Predictions of a model fitted to DFT for known or invented materials (not simulated directly):

ML-HSE06+SOC run on GaAs/Ge1−xSnx (x = 0.125) heterostructure, (001) orientation, at the in-plane lattice constant of GaAs (remark: this method failed a lab check) finished: hole barrier from the first layer into the second = -0.83 eV
ML-r²SCAN+rVV10 run on a-Si–H (70 at.% Si and 30 at.% H, density 2.470 g/cm³) (remark: a learned potential made the glass) finished: Young's modulus = 116 GPa
ML-r²SCAN+rVV10 run on La2RuIr5(0001) slab (space group P-3m1, #164) finished: surface energy = 1.96 J/m2
ML-HSE06 hybrid DFT run on K2(PO2)(P2O4) (space group C2/c, #15) finished: estimated band gap = 4.92 eV
ML-r2SCAN meta-GGA run on SmCuIn2(100) slab (space group I4/mmm, #139) finished: adsorption energy of H by r2SCAN = -0.50 eV
ML-r2SCAN meta-GGA run on Mn2Si3Pd4 (space group C2/m, #12) finished: shear modulus = 45.4 GPa
ML-r²SCAN+rVV10 run on HgCd2S3(33-1) slab (space group Cc, #9) finished: ionization potential = 6.11 eV
an ML model of a dielectric-dependent hybrid+SOC run on BiInO3/BaxCa1−xSnO3 (x = 0.5) heterostructure, (001) orientation, at the in-plane lattice constant of LaSc0.5Lu0.5O3 (remark: this method failed a lab check) finished: hole barrier from the first layer into the second = 1.35 eV
ML-r²SCAN+rVV10 run on Gd3NbO7 (100) (Cmcm)/MnAl (001) (P4/mmm) stack (remark: this method failed a lab check) finished: work of separation = 1.68 J/m²
ML-r²SCAN+rVV10 run on In2GeTe (space group I-42d, #122) finished: hole mass = 0.44 m_e
ML-r²SCAN with HSE06 band edges run on SrZr4(AsO4)6 (space group R-3, #148), C atom occupying an O lattice site (remark: further charges may be stable) finished: transition level above valence band (0/-1) = 4.05 eV
ML-r²SCAN+U run on SrNi3O4 (space group P2/c) finished: hole mass = 1.94 m_e
ML-r²SCAN+rVV10 run on film of NiAl (110) on BaSO4 (001) (remark: this method failed a lab check) finished: work of separation = 0.45 J/m²
ML-r²SCAN+rVV10 run on R-3m PdCoO2(0001) on P21/m HfTe3(001) (remark: this method failed a lab check) finished: work of separation = 2.48 J/m²
ML-r2SCAN meta-GGA run on amorphous Si81Y19 oxynitride with 37% N (remark: a learned potential made the glass) finished: formation energy = -2.31 eV/atom
ML-r²SCAN+rVV10 run on Cs4PbSnNi2 (space group I-4, #82) finished: formation energy = -0.04 eV/atom
ML-HSE06 hybrid DFT run on lutetium phosphate (space group P42/mmc, #131) finished: estimated band gap = 7.67 eV
ML-r²SCAN with hybrid band edges run on Ti0.9Sc0.1O1.95 on a 1L-WSe2 substrate (remark: a learned potential made the glass; this method failed a lab check) finished: electron barrier = -0.27 eV
ML-r2SCAN meta-GGA run on VCoSi on AlGaN2(0001) finished: interface energy = 2.30 J/m²
ML-r²SCAN+rVV10 with HSE06 band edges run on AgMg(110) on LaScO3(010) (orthorhombic perovskite structure) finished: electron barrier = 2.33 eV
ML-r2SCAN meta-GGA run on NaZn2Al4 (space group Cmmm, #65) finished: formation energy = 0.00 eV/atom
ML-r²SCAN+rVV10 with HSE06 band edges run on Ba3InSe4Br (space group I4/mcm), V on In's site (remark: further charges may be stable) finished: transition level above valence band (+1/0) = 1.29 eV
ML-r2SCAN meta-GGA run on AcMg2Ag4 (space group I4/mmm, #139) finished: resistivity at 300 K = 18.3 μΩ cm
ML-r2SCAN meta-GGA run on Sc3Sb8Os4C9 (space group P-6m2, #187) finished: formation energy = -0.12 eV/atom
ML-HSE06+SOC run on InxAl1−xAs (x = 0.4375)/AlAs1−xPx (x = 0.4375) heterostructure, (110) orientation, at the in-plane lattice constant of GaAs (remark: this method failed a lab check) finished: hole barrier from the first layer into the second = 0.62 eV
ML-HSE06 hybrid DFT run on Na2Cu(SeO4)2·2H2O (space group P21/c), (100) surface, from the bulk band edges finished: ionization potential = 8.25 eV
ML-r2SCAN meta-GGA run on amorphous Si56Al44 oxynitride with 35% N (remark: a learned potential made the glass) finished: estimated gap with tail states = 3.54 eV
ML-r²SCAN+rVV10 run on a-Se63Bi31P6 (remark: a learned potential made the glass) finished: formation energy = -0.22 eV/atom
ML-r2SCAN meta-GGA run on YTaIr (space group Imma, #74) finished: plasma frequency = 3.94 eV
ML-r²SCAN+rVV10 run on PrGeTe (space group Pbcn, #60) finished: formation energy = -1.16 eV/atom
ML-r2SCAN meta-GGA run on Hg2H3Br (space group P-3m1), (10-11) surface finished: ionization potential = 6.28 eV
ML-r²SCAN+rVV10 run on amorphous Ge19S69Se12 (remark: a learned potential made the glass) finished: Young's modulus = 11.2 GPa